Estimated by a model fitted to DFT

Formula  Symmetry  System  Functional  Result
wurtzite GaN  P63mc  interstitial Mn atom in the first coordination shell of an empty Ga lattice site  ML-predicted HSE06  pair binding energy (v_Ga(-3) + Mn_i(+1) → v_Ga–Mn_i(-2)) 4.18 eV
tetragonal rutile SnO2  -  single Ga atom replacing Sn immediately neighbouring the Cu_Sn substitutional defect  ML-HSE06  energy released by the reaction Cu_Sn(-3) + Ga_Sn(-1) → Cu_Sn–Ga_Sn(-4) -1.03 eV
hexagonal La2O3  P-3m1  nearest-neighbor pair of Mg at a La site and C substituting for La  ML-estimated HSE06  binding energy (positive if they attract) (between neutral defects) 4.56 eV
bixbyite In2O3  -  nearest-neighbour configuration of one Cu atom in an interstitial position and a single Nb atom replacing In  estimated HSE06  charge-neutral pair binding energy -0.17 eV
beta-Ga2O3  C2/m  I on O's site next to interstitial Li  ML-predicted HSE06  binding energy in the neutral charge state -0.24 eV
zinc-blende GaAs  -  Si at an As site paired with W at a Ga site  surrogate HSE06  binding energy with pair and constituents neutral 1.59 eV
HfSiO4  I41/amd  C occupying one Si site immediately neighbouring Ta substituting for Si  estimated HSE06  charge-neutral pair binding energy 0.65 eV
rutile GeO2  P42/mnm  S-on-O substitution in the first coordination shell of the Al_Ge substitutional defect  ML-predicted HSE06  fixed-charge binding energy (q = 0) 0.61 eV